# Output of a DFT surrogate (not simulated directly)

Within ML-r2SCAN+rVV10 with HSE06 band edges, interstitial Te in Zn2TeSe (space group R3m) (in the growth that favours it most) (remark: further charges may be stable) is found to have a formation energy (E_F = E_g/2) of 2.68 eV.
A phosphorus dopant on a silicon site (PSi) in andalusite (Al2SiO5) (at the chemical potential limit most favorable to the defect) was studied in ML-r2SCAN with HSE06 band edges (remark: further charges may be stable), where its formation energy (E_F = E_g/2) equals 0.08 eV.
A hydrogen interstitial defect (H_{i}) in cubic Ag3Sn2Ge3P6 (space group I-43m) was studied in an ML model of the study of a defect (r2SCAN, against HSE06's band edges) (remark: further charges may be stable), where its formation energy of the defect with the Fermi level at mid-gap, under growth conditions that favour it equals 1.62 eV.
A zirconium vacancy (VZr) in monoclinic CaZrO3 (space group Pm) (at the chemical potential limit most favorable to the defect) was studied in ML-r2SCAN with HSE06 band edges (remark: further charges may be stable), where its formation energy (E_F = E_g/2) equals 2.27 eV.
Within an ML model of the study of a defect (r2SCAN, against HSE06's band edges), interstitial O in LuSc2Sn2P3O16 (space group P21/m) (remark: further charges may be stable) is found to have a formation energy of the defect with the Fermi level at mid-gap, under growth conditions that favour it of 2.98 eV.
Within ML-r2SCAN with HSE06 band edges, a scandium vacancy (VSc) in CaFe2O4-type SrSc2O4 (at the chemical potential limit most favorable to the defect) (remark: further charges may be stable) is found to have a formation energy (E_F = E_g/2) of 1.12 eV.
Within ML-r2SCAN with HSE06 band edges, a magnesium vacancy (VMg) in trigonal ordered Mg0.2Cd0.8Se (space group P3m1) (at the chemical potential limit most favorable to the defect) (remark: further charges may be stable) is found to have a formation energy (E_F = E_g/2) of 1.63 eV.
A hydrogen interstitial defect (H_{i}) in cubic ZnO (space group Fm-3m) was studied in an ML model of the study of a defect (r2SCAN, against HSE06's band edges) (remark: further charges may be stable), where its formation energy of the defect with the Fermi level at mid-gap, under growth conditions that favour it equals 0.83 eV.
A cadmium vacancy (VCd) in orthorhombic ordered Zn0.5Cd0.5Se (space group Pmn2_1) (at the chemical potential limit most favorable to the defect) was studied in ML-r2SCAN+rVV10 with HSE06 band edges (remark: further charges may be stable), where its formation energy (E_F = E_g/2) equals 1.27 eV.
A phosphorus vacancy (VP) in tetragonal ordered Ga0.5Al0.5P (space group P-4m2) (at the chemical potential limit most favorable to the defect) was studied in ML-r2SCAN with HSE06 band edges (remark: further charges may be stable), where its formation energy (E_F = E_g/2) equals 2.91 eV.
A carbon self-interstitial (C_{i}) in triclinic C22H24N4O8 (space group P-1) (at the chemical potential limit most favorable to the defect) was studied in ML-r2SCAN with HSE06 band edges (remark: further charges may be stable), where its formation energy (E_F = E_g/2) equals 2.61 eV.
An antimony dopant on a tin site (SbSn) in monoclinic Cu2CdSnSe3S (space group Cm) (at the chemical potential limit most favorable to the defect) was studied in ML-r2SCAN with HSE06 band edges (remark: further charges may be stable), where its formation energy (E_F = E_g/2) equals 0.65 eV.
A sulfur-on-mercury antisite (SHg) in monoclinic HgZn2S3 (space group Cc) (at the chemical potential limit most favorable to the defect) was studied in ML-r2SCAN with HSE06 band edges (remark: further charges may be stable), where its formation energy (E_F = E_g/2) equals 2.05 eV.
Within ML-r2SCAN+rVV10 with HSE06 band edges, a nitrogen dopant on a selenium site (NSe) in rhombohedral CsRhGeSe2S2 (space group R3) (at the chemical potential limit most favorable to the defect) (remark: further charges may be stable) is found to have a formation energy (E_F = E_g/2) of 3.04 eV.
A vanadium dopant on a lanthanum site in cubic BaLa2O4 (space group Fd-3m) (at the chemical potential limit most favorable to the defect) was studied in ML-r2SCAN with HSE06 band edges (remark: further charges may be stable), where its formation energy (E_F = E_g/2) equals 1.11 eV.
A sulfur vacancy (VS) in rhombohedral HgS (space group R3m) (at the chemical potential limit most favorable to the defect) was studied in ML-r2SCAN with HSE06 band edges (remark: further charges may be stable), where its formation energy (E_F = E_g/2) equals 0.29 eV.